Estimates, from a fitted model

For each compound: ML-estimated band gap energy [electron volts]; ML-estimated Debye characteristic temperature [kelvins]; ML-estimated modulus of rigidity [GPa]
NiMo0.75W0.25O4 1.96 437 57
Gd2O6W 4.05 379 63
Cd4Eu2GeP6Zn 1.12 265 32.7
CeO8S2 3.44 307 19.6
antimony sulfochloride 2.27 186 13.0
Rb2Zn3S4 3.82 250 18.8
Cs2SnBr0.65Cl5.35 4.15 131 5.8
GaLiRh4S8 1.09 322 39.3
B6As0.92O0.08 3.28 995 169
Ag2Zn0.92Ba0.08SnTe4 0.79 169 14.8
K2O7P2Pb 4.54 309 21.8
BaRb4Se3 3.01 150 8.5
GdHO5Se 5.07 336 31.5
Ca2In2O5 3.61 397 47.4
Ag2GeSe4Sr 1.38 176 15.3
C2GdKO6 5.98 375 28.4